# Surrogate-model predictions for possibly hypothetical materials (not calculations)

When triclinic sodium pertechnetate [P1̄] is calculated with ML-r²SCAN+rVV10, the shear modulus μ is 14.8 GPa.